Rough figures, taken from calculations and perturbed at random

{"formula": "alpha-quartz SiO2", "case": "single Ga atom replacing Si directly beside a single C atom replacing Si", "xc": "approximate HSE06", "pair binding energy for a Fermi level at mid-gap [eV]": 0.78}
{"formula": "HfO2", "sg": "Pca21", "case": "F substituting for O paired with Si substituting for Hf", "xc": "approximate HSE06", "remark": "some electrons of F_O–Si_Hf(-5) may be the host's own; F_O–Si_Hf(-5) may not be converged; the host may rearrange around F_O–Si_Hf(-5)", "binding energy (Fermi level at the conduction band's bottom) [eV]": 1.46}
{"formula": "wurtzite GaN", "sg": "P63mc", "case": "Si_Ga substitutional defect adjacent to B occupying one Ga site", "xc": "approximate HSE06", "binding energy with pair and constituents neutral [eV]": -0.07}
{"formula": "Si-I", "case": "Zn_Si-Zn_Si complex", "xc": "approximate HSE06", "binding energy of the neutral pair [eV]": 1.2}
{"formula": "4H-SiC", "sg": "P63mc", "case": "C on Si's site next to vanadium (V, which isn't a vacancy) on Si's site", "xc": "approximate DFT-HSE06", "pair binding energy (C_Si⁰ + vanadium_Si⁰ → (C_Si-vanadium_Si)⁰, > 0 is attractive) [eV]": -0.04}
{"formula": "InGaZnO4", "sg": "P2/m", "case": "Ga on Zn's site next to Sn on In's site, an ordered alloy", "xc": "approximate HSE06", "binding energy for all-neutral constituents [eV]": -0.01}
{"formula": "α-Al2O3", "case": "Al monovacancy directly beside the C-on-Al substitution", "xc": "approximate HSE06", "remark": "v_Al can rearrange into a lower defect", "charge-conserving binding energy for C_Al(+1) + v_Al(-2) → C_Al–v_Al(-1) [eV]": 1.9}
{"formula": "monoclinic ZrO2", "sg": "P21/c", "case": "substitutional Ca on the Zr site with Hf substituting for Zr as its nearest neighbour", "xc": "approximate HSE06", "remark": "the host may rearrange around Ca_Zr–Hf_Zr(0); the host may rearrange around Ca_Zr(0)", "binding energy of the neutral pair [eV]": 0.31}
{"formula": "monoclinic Ga2O3", "case": "Cl atom occupying an O site next to Ge at a Ga site", "xc": "approximate HSE06", "charge-neutral pair binding energy [eV]": 0.27}
{"formula": "SiGe, ordered as zinc blende (the real alloy is random)", "case": "B substituting for Ge paired with Sb at a Si site", "xc": "approximate HSE06", "complex binding energy with E_F at the valence band's top [eV]": 0.33}
{"formula": "B4 ZnO", "case": "Cl_O-N_O complex", "xc": "approximate HSE06", "pair binding energy (Cl_O(+1) + N_O(-1) → Cl_O–N_O(0)) [eV]": 0.33}
{"formula": "wurtzite AlN", "case": "Be on the Al site paired with a S_N substitution", "xc": "approximate HSE06", "binding energy of the neutral pair [eV]": 5.53}